{"formula": "Mg32TeSe25S6", "sg": "P3m1", "xc": "ML-r2SCAN and r2SCAN+rVV10", "static k value": 6.9}
{"formula": "Ta6Os16Si7", "sg": "Fm-3m", "xc": "ML-r2SCAN meta-GGA", "predicted energy band gap [eV]": 0.00}
{"formula": "Mo3Si electrode on Al2O3", "xc": "ML-r2SCAN meta-GGA", "remark": "a learned potential made the glass", "unrelaxed interfacial separation energy per unit area [J m⁻²]": 1.62}
{"formula": "KTaTeSe6", "sg": "Imma", "xc": "ML-HSE06 hybrid DFT", "predicted energy band gap [eV]": 0.86}
{"formula": "Pd2AsSe", "sg": "P-6m2", "xc": "ML-HSE06 hybrid DFT", "predicted energy band gap [eV]": 0.00}
{"formula": "rock salt calcium polonide", "case": "pair of Po_Ca and Ca_Po antisite defects, charge: 0", "xc": "ML-r2SCAN+rVV10", "ΔE for site exchange of a nearby atom pair [eV]": 8.10}
{"formula": "MnSc4S7", "sg": "Cm", "xc": "ML-r2SCAN meta-GGA", "E_f [eV atom⁻¹]": -1.98}
{"formula": "Al0.25In0.75P–AlSb0.1875As0.8125 heterointerface, strained to GaP (001)", "xc": "ML-HSE06+SOC", "remark": "this method failed a lab check", "E_v(In0.75Al0.25P) - E_v(AlAs0.8125Sb0.1875) [eV]": -0.39}